AlYAs₂ (space group P4/nmm), (102) face
functional: ML-r2SCAN+rVV10
work function: 4.0 eV